Rough figures, taken from calculations and perturbed at random

We ran approximate HSE06 on Al at a Ge site paired with a H interstitial in germanium and found that its complex binding energy, Al_Ge(-1) + H_i(+1) → Al_Ge–H_i(0) is 0.41 eV.
When Nb substituting for Ti directly beside a vacancy left by a missing Ti atom in anatase TiO2 is calculated with approximate HSE06 (remark: the host may rearrange around Nb_Ti–v_Ti(+2); the host may rearrange around Nb_Ti–v_Ti(+1)), the thermodynamic charge transition level (+2/+1) from the valence band is 0.54 eV.
We ran approximate HSE06 on scandium substituting for hafnium paired with substitutional silicon on the hafnium sublattice in monoclinic HfO2 in P21/c and found that its binding energy (positive if they attract) (Sc_Hf(-1) + Si_Hf(0) → Sc_Hf–Si_Hf(-1)) is 0.36 eV.
When Al on Ga's site next to Zn on Ga's site in InGaZnO4 in P2/m (an ordered alloy) is calculated with approximate HSE06, the binding energy (positive if they attract) (Al_Ga(0) + Zn_Ga(-1) → Al_Ga–Zn_Ga(-1)) is 0.27 eV.
We ran approximate HSE06 on S on the Si sublattice directly beside a single Bi atom replacing Si in diamond cubic Si in Fd-3m and found that its defect-pair binding energy for Bi_Si(+1) + S_Si(0) → Bi_Si–S_Si(+1) is 1.49 eV.
We ran approximate HSE06 on Zn on Sn's site next to Zn on Sn's site in cassiterite (SnO2) (remark: Zn_Sn–Zn_Sn(-4) may not be converged) and found that its complex binding energy for total charge -4 is -1.21 eV.
We ran approximate HSE06 on a nearest-neighbor pair of Te at an As site and N at an As site in zinc-blende GaAs and found that its binding energy, neutral complex from neutral partners is 0.39 eV.
We ran approximate HSE06 on the Al_Si-F_i complex in 4H-SiC and found that its binding energy of the -2 complex is -0.49 eV.
We ran approximate HSE06 on the nearest-neighbour configuration of Mg on the Sc sublattice and Al at a site normally held by Sc in C-type Sc2O3 (remark: the host may rearrange around Al_Sc–Mg_Sc(+2); the host may rearrange around Mg_Sc(+1)) and found that its binding energy (positive if they attract) (Fermi level at the host's own trapped hole's level) is 0.15 eV.
We ran approximate HSE06 on K on interstitial sites, q = +1 in θ-Al2O3 and found that its migration barrier (along [0 1 0]) is 1.08 eV.
When O on P's site next to Se on P's site in zinc-blende InP is calculated with approximate HSE06 (remark: the host may rearrange around O_P–Se_P(0)), the transition level above valence band (+2/0) is 0.38 eV.
We ran approximate HSE06 on the nearest-neighbour configuration of Si occupying one Hf site and an empty O lattice site in HfSiO4 in I41/amd and found that its -1/-2 ionization level above the VBM is 5.6 eV.
When tin on the indium site paired with a missing indium atom in bixbyite In2O3 in Ia-3 is calculated with approximate HSE06 (remark: the host may rearrange around Sn_In–v_In(+1)), the association energy for Sn_In(+1) + v_In(0) → Sn_In–v_In(+1) is 0.71 eV.
We ran approximate HSE06 on diffusing S interstitials with charge -2 in ZrO2 in P21/c (monoclinic) (remark: r2SCAN's barrier changed by +0.90 eV from the smaller supercell to the larger, so it may not be converged in the cell's size; The r2SCAN search in 240 sites also met a path whose top is at only about 1.1 eV) and found that its migration barrier (within the (1 0 0) plane) is 1.97 eV.
We ran approximate HSE06 on the V_O-H_i complex in alpha-quartz GeO2 in P3121 and found that its binding energy, neutral complex from neutral partners is 0.31 eV.
When vacancy-mediated As diffusion in GaN in P63mc (wurtzite, on N's site, paired with a vacancy of N, charge +1) is calculated with approximate r2SCAN, the rate-limiting migration barrier (in all three dimensions) is 3.99 eV.
When Mo on W's site next to a vacancy of W in 2H-WSe2 in P63/mmc is calculated with approximate HSE06, the ε(-1/-2) above the valence band maximum is 0.95 eV.
When migration of interstitial B in GaSb in F-43m (zinc-blende, charge +1) is calculated with approximate HSE06, the migration energy (in all three dimensions) is 1.13 eV.
We ran approximate DFT-r2SCAN on vanadium migration by the interstitial mechanism in CaF2 in Fm-3m (fluorite-type, charge +3, unpaired electrons: 2) (remark: r2SCAN's barrier changed by -0.44 eV from the smaller supercell to the larger, so it may not be converged in the cell's size) and found that its 3D migration energy barrier Em is 2.27 eV.
We ran approximate HSE06 on substitutional Ta on the Hf site adjacent to substitutional Y on the Hf site in Hf0.5Zr0.5O2 in hafnia's polar orthorhombic form, with Hf and Zr in alternate (001) planes (remark: some electrons of Ta_Hf–Y_Hf(-4) may be the host's own; some electrons of Ta_Hf–Y_Hf(-5) may be the host's own; Ta_Hf–Y_Hf(-5) may not be converged) and found that its transition level above valence band (-4/-5) is 5.66 eV.
When substitutional Ge on the La sublattice next to a H_i interstitial in hexagonal La2O3 is calculated with approximate HSE06 (remark: the host may rearrange around Ge_La–H_i(0); the host may rearrange around Ge_La–H_i(-2)), the 0/-2 thermodynamic level (from VBM) is 3.84 eV.
We ran approximate HSE06 on the first-neighbour pair formed by an empty O lattice site and a vacancy on the O sublattice in α-quartz SiO2 and found that its depth of the 0/-1 level below the CBM is 0.64 eV.
We ran approximate HSE06 on indium on the tin site next to an In_Sn substitution in litharge-type SnO and found that its binding energy of the complex formed via In_Sn(-1) + In_Sn(-1) + 2 h⁺ → In_Sn–In_Sn(0) is 0.55 eV.
We ran approximate HSE06 on Ga substituting for Al paired with a Zn atom occupying an Al site in wurtzite AlN and found that its binding energy (positive if they attract) (between neutral defects) is 0.27 eV.
We ran approximate HSE06 on one C atom in place of a host N atom as a nearest neighbour of P occupying one Si site in β-Si3N4 in P63/m and found that its charge-conserving binding energy for C_N(-1) + P_Si(+1) → C_N–P_Si(0) is 1.11 eV.
When F substituting for O and the H interstitial side by side in wurtzite ZnO is calculated with approximate HSE06, the binding energy, neutral complex from neutral partners is 0.12 eV.
When a vacancy of O next to interstitial H in bixbyite Y2O3 is calculated with approximate HSE06, the binding energy for v_O(-1) + H_i(-1) → v_O–H_i(-2) is -0.48 eV.